These notes report only estimates from a machine-learned model of what the named methods would give, not calculations or measurements. Some random noise has been added.

If you need the binding energy Eb for neutral pair from neutral constituents (isolated defects minus complex) for Sr on Ge's site next to interstitial Pd in diamond-cubic Ge (Fd-3m), ML-DFT-HSE06 gives 2.0 eV.
Density functional theory with ML-DFT-HSE06 puts the stepwise interstitial binding energy for B at an interstitial site bound to the B3V cluster in germanium (remark: all defects neutral) at 4.38 eV.
Turning to Co on Si's site next to interstitial Au in diamond cubic Si (Fd-3m), the ML-DFT-HSE06 binding energy (positive if they attract) (between neutral defects) amounts to 2.3 eV.
The short answer is that the ML-DFT-HSE06 association energy (> 0 is attractive) for neutral pair from neutral constituents for Al_Ge–Ruᵢ in α-Ge is 1.37 eV.
The ML-DFT-HSE06 result for the association energy for neutral pair from neutral constituents (positive if bound) of a Ga–Sn defect pair (Ga<sub>Si</sub>–Sn<sub>Si</sub>) in diamond cubic Si (Fd-3m) is 0.5 eV.
Within the ML-DFT-HSE06 approximation, the binding energy E_b (> 0 is attractive) for neutral defects for Na on Si's site next to Sb on Si's site in diamond cubic Si (Fd-3m) takes the value about 1.50 eV.
